Machine-learning estimates, not calculations

wurtzite AlN, substitutional Si on the N site with one Mg atom in place of a host Al atom as its nearest neighbour by ML-predicted HSE06 => reaction energy gain for Mg_Al(0) + Si_N(+3) → Mg_Al–Si_N(+3) 2.75 eV
Si-I, S on Si's site next to interstitial Na by ML-estimated HSE06 (remark: shallow levels aren't counted) => ε(+1/0) referenced to the valence band edge 1.04 eV
polar orthorhombic HfO2, Ta on the Hf sublattice adjacent to N at an interstitial site by ML-HSE06 => binding energy (positive if they attract) (Ta_Hf(-1) + N_i(-1) → Ta_Hf–N_i(-2)) 0.4 eV
4H-SiC, Li on the Si sublattice in the first coordination shell of the P_C substitutional defect by surrogate HSE06 => binding energy for Li_Si(-1) + P_C(+1) → Li_Si–P_C(0) 1.38 eV
rutile SnO2, Si interstitial in the 0 charge state by estimated r2SCAN => rate-limiting migration barrier 0.93 eV
ZrO2 (P21/c), W_int [0], monoclinic by ML-estimated r2SCAN => migration energy 2.79 eV
α-quartz SiO2 (P3221), As at an O site next to P substituting for Si by surrogate HSE06 (remark: shallow levels aren't counted) => (0/-2) level measured from the valence band maximum 6.81 eV
Ga2O3 (C2/m), Fe in interstitial configuration in the +1 charge state, β-phase by ML-estimated r2SCAN => energy barrier for diffusion (excluding formation) 0.13 eV